Calculated results with some random noise added

Crystal & Symmetry & System & Functional & Remark & Binding energy (positive if they attract) (v_Hf(-4) + v_O(-2) → v_Hf–v_O(-6)) [eV] \\
\hline
HfO2 & Pca21 & vacancy left by a missing O atom adjacent to the V_Hf defect & approximate HSE06 & v_Hf–v_O(-6) may not be converged; v_Hf(-4) may not be converged; v_Hf can rearrange into a lower defect & -0.32 \\